Estimated by a model fitted to DFT

- I4/mcm Nb5Si3(101) on I4/mmm Sr4P2O(101): surrogate r²SCAN+rVV10 (remark: this method failed a lab check: work of separation) work per unit area to separate the interface into two free surfaces 1.6 J m-2